| crystal | symmetry | theory | result |
|---|---|---|---|
| BaMnF4 | Cmc21 | ML-r²SCAN+U | CB1–CB2 separation within the CBM spin channel 1.15 eV |
| Tm2GeO5 | Pnma, orthorhombic | ML-HSE06 | sub-gap reflectivity R 0.095 |